All results below come from a machine-learned surrogate that estimates what the named method would give; none is a calculation or measurement. Some random noise has been added.

What does ML-estimated r2SCAN give for the interfacial segregation energy (energy at the preferred interface site, taking the semiconductor interior as zero) of interstitial Cr at the SiGe(110) face beneath a layer of NiSi (remark: an idealized interface)? -1.73 eV.
Using ML-estimated r2SCAN, we find that the segregation energy per dopant atom for the Zr interstitial at the junction of BaGe and Si(111) (remark: an idealized interface) is about -0.5 eV.
The segregation energy (dopant energy at the best interface site minus that inside the semiconductor) that ML-estimated r2SCAN assigns to a single Li interstitial sitting between the Y film and the Si(110) surface (remark: an idealized interface) is about -1.4 eV.
Within ML-estimated r2SCAN, the solute segregation energy (energy with the dopant at its preferred interface site less that with it in the semiconductor) for Zr at an interstitial site in the interfacial region of LuSi/SiGe(001) (remark: an idealized interface) comes to -1.78 eV.
Modelling a single B interstitial at the interface between Hf5Si3 (Mn5Si3 type) and Si(111) (remark: an idealized interface) with ML-estimated r2SCAN, one finds that the best-site segregation energy is about -3.42 eV.
Our ML-estimated r2SCAN estimate of the segregation energy (best interface site versus semiconductor bulk, negative values favour pile-up) for a single vanadium interstitial at the Si(111) face beneath a layer of Pd2Ge (remark: an idealized interface) is -1.3 eV.
Entry for Mg occupying one Ge site at the YPt3/Ge(001) interface (remark: an idealized interface): ML-estimated r2SCAN segregation energy (dopant energy at the best interface site minus that inside the semiconductor) = about -0.5 eV.
Within ML-estimated r2SCAN, the bulk-to-interface segregation energy for the Ga/Si(001) interface with an interstitial Cu atom (remark: an idealized interface) comes to about -1.1 eV.
The predicted segregation energy per dopant atom for Nb at an interstitial site at the plane of contact between Ru2P and Ge(111) (remark: an idealized interface), using ML-estimated r2SCAN, is -4.08 eV.
The ML-estimated r2SCAN result for the interface segregation energy (referenced to the dopant inside the semiconductor, negative if the best interface site attracts it) of an interstitial Hf atom at the boundary between Si(111) and a film of PdGa (relaxed from COD 8103055) (remark: an idealized interface) is -2.6 eV.
